Calculated results with some random noise added

crystal & space group & case & theory & remark & result \\
\hline
β-silicon carbide & - & Al atom occupying a Si lattice site adjacent to a B atom occupying a C lattice site & approximate HSE06 & Al_Si(0) may not be converged & binding energy (positive if they attract) (Al_Si(0) + B_C(0) → Al_Si–B_C(0)) 1.05 eV \\
alpha-quartz SiO2 & P3221 & As on Si's site next to As on Si's site & approximate HSE06 & the host may rearrange around As_Si–As_Si(0); the host may rearrange around As_Si–As_Si(-2) & transition level above valence band (0/-2) 4.92 eV \\
β-Si3N4 & P63/m & C on N's site next to P on Si's site & approximate HSE06 & - & binding energy (positive if they attract) (C_N(-1) + P_Si(-1) → C_N–P_Si(-2)) 0.1 eV \\
monoclinic hafnium dioxide & P2$_1$/c & C atom occupying an O lattice site adjacent to a N atom occupying an O lattice site & approximate HSE06 & a level of C_O–N_O may be missing & transition level above valence band (+3/+2) 3.02 eV \\
HZO & Pc & C atom occupying an O lattice site adjacent to a C atom occupying an O lattice site, an ordered alloy & approximate HSE06 & a level of C_O–C_O may be missing & binding energy (positive if they attract) (Fermi level at the conduction band's bottom) -0.55 eV \\
beta-Ga2O3 & C2/m & Ca on Ga's site next to F on O's site & approximate HSE06 & - & binding energy (positive if they attract) (between neutral defects) 4.43 eV \\
gallium(III) arsenide & - & diffusion of the Ti$_\text{Ga}$-V$_\text{Ga}$ complex, charge state -2 & approximate r2SCAN & - & migration barrier (in all three dimensions) 2.13 eV \\
calcium fluoride & Fm$\bar{3}$m & F self-interstitial & approximate HSE06 & the host may rearrange around F_i(+1) & transition level above valence band (+1/0) 0.57 eV \\
germanium & - & N at a substitutional site adjacent to N at a substitutional site & approximate HSE06 & - & binding energy (positive if they attract) (Fermi level at the valence band's top) 1.67 eV \\
hexagonal boron nitride & P6$_3$/mmc & Co interstitial migration, charge state +1, unpaired electrons: 2 & approximate r2SCAN & - & migration barrier (within the (0 0 1) plane) 0.45 eV \\
monoclinic zirconium oxide & - & La atom occupying a Zr lattice site adjacent to a Ta atom occupying a Zr lattice site & approximate HSE06 & - & binding energy (positive if they attract) (La_Zr(0) + Ta_Zr(+1) → La_Zr–Ta_Zr(+1)) 0.03 eV \\
alpha-Al2O3 & R-3c & C on Al's site next to interstitial O & approximate HSE06 & - & binding energy (positive if they attract) (between neutral defects) 2.71 eV \\
cubic diamond (carbon) & - & N at a substitutional site adjacent to O at a substitutional site & approximate HSE06 & - & binding energy (positive if they attract) (between neutral defects) 4.11 eV \\
gallium(III) phosphide & - & Zr interstitial migration, charge state 0, unpaired electrons: 2 & approximate r2SCAN & - & migration barrier (in all three dimensions) 1.71 eV \\
ordered zinc blende SiGe & F$\bar{4}$3m & Au interstitial migration, charge state -1 & approximate r2SCAN & - & migration barrier (in all three dimensions) 0.7 eV \\
anatase titania & I4$_1$/amd & diffusion of the N$_\text{O}$-V$_\text{O}$ complex, charge state +1 & approximate HSE06 & The lowest form's or the saddle's largest moves, in the smaller cell and then in HSE06, add up to over 0.8 Å, so HSE06's value is less sure & migration barrier (along [0 1 0]) 2.1 eV \\
silicon & - & Te at a substitutional site adjacent to interstitial H & approximate HSE06 & - & binding energy (positive if they attract) (Te_Si(+2) + H_i(-1) → Te_Si–H_i(+1)) 2.41 eV \\
bixbyite In2O3 & Ia-3 & Mg on In's site next to Zn on In's site & approximate HSE06 & - & binding energy (positive if they attract) (Mg_In(0) + Zn_In(0) → Mg_In–Zn_In(0)) 1.47 eV \\
gallium(III) nitride & - & P atom occupying a N lattice site adjacent to a N vacancy & approximate HSE06 & - & binding energy (positive if they attract) (P_N(0) + v_N(+1) → P_N–v_N(+1)) 0.6 eV \\
rhombohedral lanthanum aluminum oxide & R$\bar{3}$c & F atom occupying an O lattice site adjacent to a N atom occupying an O lattice site & approximate HSE06 & the host may rearrange around F_O–N_O(+3) & transition level above valence band (+4/+3) 1.13 eV \\
zinc telluride & - & diffusion of the Cd$_\text{Zn}$-V$_\text{Zn}$ complex, charge state -2 & approximate r2SCAN & - & migration barrier (in all three dimensions) 1.5 eV \\
hafnium orthosilicate & I4$_1$/amd & Al atom occupying a Si lattice site adjacent to a N atom occupying an O lattice site & approximate HSE06 & Al_Si–N_O(+6) has rearranged away from the named sites; Al_Si–N_O(+6) may not be converged; Al_Si–N_O(+4) has rearranged away from the named sites & transition level above valence band (+6/+4) 1.07 eV \\
aluminum nitride & - & C atom occupying a N lattice site adjacent to a N vacancy & approximate HSE06 & - & transition level above valence band (-1/-2) 5.26 eV \\